Calculated results with some random noise added

Q: What does approximate HSE06 give for a La–Y defect pair (La_Al–Y_Al) in alpha-aluminum oxide?
A: The (0/-) defect level above the top of the valence band is 8.29 eV.

Task: estimate the approximate HSE06 result for B on Ga's site next to Be on Ga's site in wurtzite GaN [P63mc].
Answer: (0/-) defect level above the top of the valence band 0.43 eV